Machine-learning estimates, not calculations

SrMg2As2(10-11) (P-3m1)/KNdTe2(10-11) (R-3m) by ML-predicted r²SCAN+rVV10 -> work of separation 0.5 J/m²